Properties predicted by machine learning for real and hypothetical materials

Al4V2O11 (P321) by ML-r2SCAN meta-GGA -> bulk modulus B0 94 GPa
La4Ta3GaN10 (P21) by ML-DFT-LDA -> bulk modulus B0 170 GPa
SrUP2S8 (P42/mbc) by ML-r2SCAN+rVV10 -> bulk modulus B0 30.9 GPa
LiPr2NbO6 (P21/c) by ML-r2SCAN meta-GGA -> bulk modulus B0 116 GPa
Li3ErI6 (C2) by ML-r2SCAN+rVV10 -> bulk modulus B0 16.5 GPa
Mg4AlGa3 (P-31m) by ML-r2SCAN meta-GGA -> bulk modulus B0 55 GPa
Sr10As2Se7 (Pnma) by ML-r2SCAN meta-GGA -> bulk modulus B0 39.2 GPa
Hf3SnC2 (P63/mmc) by ML-r2SCAN meta-GGA -> bulk modulus B0 170 GPa
ScTa2Cr2GeC3 (R3m) by ML-r2SCAN meta-GGA -> bulk modulus B0 185 GPa
NdRuSi2 (P21/m) by ML-r2SCAN+rVV10 -> bulk modulus B0 137 GPa
Li3Ni2In3 (R3m) by ML-r2SCAN meta-GGA -> bulk modulus B0 71 GPa
Mn3Ir (P21/m) by ML-r2SCAN meta-GGA -> bulk modulus B0 132 GPa